Machine-learning estimates for possibly hypothetical materials (not first-principles results):

ZrTi3Cr15Pt9 (R3m) was studied in ML-r2SCAN, where its bulk modulus B equals 149 GPa. Within ML-r2SCAN, monoclinic Ca2Pd2Ge2V (#12) is found to have a bulk modulus B of 78 GPa. Within ML-r2SCAN+U, orthorhombic SnVO4 (#31) is found to have a bulk modulus B of 203 GPa. Within ML-r2SCAN, RhNbCu2 (Fm-3m) is found to have a bulk modulus B of 206 GPa.